1. amorphous Ge31Sb25Se8Te36: ML-r²SCAN+rVV10 (remark: a learned potential made the glass) energy of formation 0.05 eV/atom
2. amorphous SiBaWOxNy (Si:Ba:W = 49:42:9, O:N = 79:21): ML-r²SCAN+rVV10 (remark: a learned potential made the glass) energy of formation -2.69 eV/atom
3. amorphous Si46C41N13 at 2.302 g/cm³: ML-r²SCAN+rVV10 (remark: a learned potential made the glass) energy of formation 0.10 eV/atom
4. amorphous BSiOxNy (B:Si = 68:32, O:N = 66:34): ML-r²SCAN+rVV10 (remark: a learned potential made the glass) energy of formation -2.01 eV/atom
5. amorphous Si0.54Y0.29Al0.17O1.77: ML-r²SCAN+rVV10 (remark: a learned potential made the glass) energy of formation -3.28 eV/atom
6. amorphous Ni64Ga26Ti10 oxide: ML-r²SCAN+rVV10 (remark: a learned potential made the glass) energy of formation -1.91 eV/atom
7. amorphous Mg91Zr9 oxide: ML-r²SCAN+rVV10 (remark: a learned potential made the glass) energy of formation -2.94 eV/atom
8. amorphous B57Si34Mg9 oxide: ML-r²SCAN+rVV10 (remark: a learned potential made the glass) energy of formation -2.71 eV/atom
9. amorphous Si0.59Al0.21Zr0.18Ti0.02O1.895: ML-r²SCAN+rVV10 (remark: a learned potential made the glass) energy of formation -3.12 eV/atom
10. amorphous P21Se50Te29: ML-r²SCAN+rVV10 (remark: a learned potential made the glass) energy of formation 0.05 eV/atom
11. amorphous Ag45Te55: ML-r²SCAN+rVV10 (remark: a learned potential made the glass) energy of formation 0.01 eV/atom
12. amorphous SiYBOxNy (Si:Y:B = 88:6:6, O:N = 45:55): ML-r²SCAN+rVV10 (remark: a learned potential made the glass) energy of formation -1.86 eV/atom